Calculated results with some random noise added

{"compound": "cuprite Cu2O", "system": "Cl on O's site next to Cl on O's site", "method": "approximate HSE06", "thermodynamic -1/-2 level above the valence band [eV]": 2.26}
{"compound": "monoclinic HfO2", "space_group": "P21/c", "system": "one Mg atom in place of a host Hf atom immediately neighbouring substitutional W on the Hf site", "method": "approximate HSE06", "binding energy of the complex formed via Mg_Hf(-2) + W_Hf(+1) → Mg_Hf–W_Hf(-1) [eV]": 0.98}
{"compound": "quartz-type GeO2", "system": "nearest-neighbour pair of Y occupying one Ge site and a vacancy on the O sublattice", "method": "approximate HSE06", "remark": "the host may rearrange around Y_Ge–v_O(-1); Y_Ge can rearrange into a lower defect", "pair binding energy at total charge -1 [eV]": 0.64}
{"compound": "alpha-Al2O3", "system": "vacancy on the O sublattice with Ge on the Al sublattice as its nearest neighbour", "method": "approximate HSE06", "remark": "Ge_Al–v_O(-3) can rearrange into a lower defect; Ge_Al–v_O can rearrange into a lower defect", "location of ε(-2/-3) above the valence band edge [eV]": 6.95}
{"compound": "HfSiO4", "space_group": "I41/amd", "system": "nearest-neighbor pair of Ti replacing a Hf atom and substitutional La on the Hf sublattice", "method": "approximate HSE06", "neutral-state association energy [eV]": 0.04}
{"compound": "4H-SiC", "system": "B_C substitution next to Ga in place of one Si atom", "method": "approximate HSE06", "reaction energy gain for B_C(0) + Ga_Si(-1) → B_C–Ga_Si(-1) [eV]": 0.18}
{"compound": "C", "system": "vacancy-assisted In on C sites (with V_C) in the +1 charge state, diamond-cubic", "method": "approximate r2SCAN", "remark": "At the highest saddle the closed shell isn't the lowest electronic state", "migration barrier (in all three dimensions) [eV]": 11.39}
{"compound": "low quartz (SiO2)", "system": "Mg_Si-P_Si pair", "method": "approximate HSE06", "remark": "the host may rearrange around Mg_Si–P_Si(+1)", "thermodynamic charge transition level (+1/0) from the valence band [eV]": 1.08}